Estimates, from a fitted model

Columns: ML-estimated volume per atom [Å³/atom]; ML-estimated θ_D [K]; ML-estimated heat conductivity [W/(m K)]
C3H6PO4N2Ni: 10.05 375 2.6
Ho5O4(MoO3)2Cl3: 14.83 343 3.2
CsDyP<sub>2</sub>S<sub>6</sub>: 26.1 187 0.8
ordered Na<sub>0.5</sub>Li<sub>0.5</sub>K<sub>5</sub>BO: 38.7 178 12
AgAlSnO<sub>4</sub>: 12.95 376 3.2
K<sub>3</sub>PS<sub>2</sub>O<sub>2</sub>: 22.2 256 1.1
CaY<sub>2</sub>NiO<sub>5</sub>: 12.42 447 3.0
CeMg<sub>2</sub>: 28.0 244 12
KSiTaO<sub>5</sub>: 14.00 443 2.4
orthorhombic Cs<sub>2</sub>V<sub>2</sub>ZnBr<sub>2</sub>O<sub>6</sub> (Cmm2, No. 35): 22.1 207 1.0
Cu<sub>3</sub>As<sub>2</sub>Se<sub>6</sub>O<sub>18</sub>: 13.83 287 1.8
V<sub>2</sub>RuPtSn<sub>2</sub>: 18.24 314 6.4
CsMnCO<sub>3</sub>F: 15.42 317 1.4
tetragonal Ba<sub>2</sub>La<sub>2</sub>Ti<sub>2</sub>Co<sub>2</sub>O<sub>11</sub> (P4/mmm, No. 123): 12.91 434 2.2
Nd<sub>2</sub>Zn<sub>3</sub>Ni<sub>9</sub>As<sub>7</sub>: 14.92 326 16
Nd<sub>2</sub>ScVO<sub>6</sub>: 12.39 456 3.5